Estimated by a model fitted to DFT

ZrGe (010) with a Nb3S4 (11-20) overlayer by ML-estimated r²SCAN+rVV10 -> interfacial work of separation 1.47 J m-2
YSi (010) (CrB structure) covered by Sc (0001) by ML-estimated r²SCAN+rVV10 (remark: this method has passed no lab check, and failed one on pairs that react) -> interfacial work of separation 2.05 J m-2
TaS2 (0001) with a Ta2N (11-2-1) overlayer by ML-estimated r²SCAN+rVV10 -> interfacial work of separation 2.3 J m-2
Ti3O (0001) with a TiRe (100) overlayer by ML-estimated r²SCAN+rVV10 -> interfacial work of separation 5.84 J m-2
K3AuO (100) with a TiGa3 (112) overlayer by ML-estimated r²SCAN+rVV10 (remark: this method failed a lab check: work of separation) -> interfacial work of separation 0.81 J m-2
P4/mmm TiAl(001) on Pm-3m TaIr3(111) by ML-estimated r²SCAN+rVV10 -> interfacial work of separation 5.57 J m-2
Pm-3n Mo3Ga(100) on Fm-3m Pd(100) by ML-estimated r²SCAN+rVV10 -> interfacial work of separation 4.9 J m-2
P21212 Pd7Se4(010) on Pnma NiGe(011) by ML-estimated r²SCAN+rVV10 -> interfacial work of separation 2.39 J m-2
K3Bi (10-10) with a TiTc (110) overlayer by ML-estimated r²SCAN+rVV10 (remark: this method failed a lab check: work of separation) -> interfacial work of separation 0.85 J m-2
Al3Sc(111) on CeO2(111) (fluorite structure) by ML-estimated r²SCAN+rVV10 (remark: this method failed a lab check: a work of adhesion's change between two substrates) -> interfacial work of separation 1.89 J m-2
cubic CdS (110) with a TiSe2 (0001) overlayer by ML-estimated r²SCAN+rVV10 (remark: this method failed a lab check: work of separation) -> interfacial work of separation 0.27 J m-2
NaBr (100) with an AlB2-type YSi2 (10-10) overlayer by ML-estimated r²SCAN+rVV10 (remark: this method failed a lab check: work of separation) -> interfacial work of separation 0.37 J m-2
TbPO4 (110) with a HfSiO4 (110) overlayer by ML-estimated r²SCAN+rVV10 -> interfacial work of separation 1.52 J m-2
Ag(001) on GaN(11−20) (wurtzite structure) by ML-estimated r²SCAN+rVV10 (remark: this method failed its lab check) -> interfacial work of separation 1.24 J m-2
tetragonal MoO2 (001) with a Mo (100) overlayer by ML-estimated r²SCAN+rVV10 -> interfacial work of separation 3.48 J m-2
Cmce LaOS(201) on F-43m InAs(100) by ML-estimated r²SCAN+rVV10 -> interfacial work of separation 0.94 J m-2
PtS (101) with a Ti2N (111) overlayer by ML-estimated r²SCAN+rVV10 (remark: this method failed a lab check: work of separation) -> interfacial work of separation 3.53 J m-2
IrF3 (10-14) with a ZrSiS (001) overlayer by ML-estimated r²SCAN+rVV10 (remark: this method failed a lab check: work of separation) -> interfacial work of separation 1.53 J m-2
Li (110) with a LaCu2 (0001) overlayer by ML-estimated r²SCAN+rVV10 -> interfacial work of separation 1.81 J m-2
K2O (110) with a cubic TaN (100) overlayer by ML-estimated r²SCAN+rVV10 (remark: this method failed a lab check: work of separation) -> interfacial work of separation 1.48 J m-2
SrF2 (110) with an InGaAs2 (112) [zincblende (110)] overlayer by ML-estimated r²SCAN+rVV10 -> interfacial work of separation 0.67 J m-2
P21/c As2S3(010) on R-3m GeSb2Te4(0001) by ML-estimated r²SCAN+rVV10 -> interfacial work of separation 0.25 J m-2
MoSi-terminated Mo3Si (001) (A15 structure) covered by Sc (0001) by ML-estimated r²SCAN+rVV10 (remark: this method has passed no lab check, and failed one on pairs that react) -> interfacial work of separation 3.59 J m-2
AlInAs2 (112) [zincblende (110)] with an YSi (010) overlayer by ML-estimated r²SCAN+rVV10 (remark: this method failed a lab check: work of separation) -> interfacial work of separation 1.43 J m-2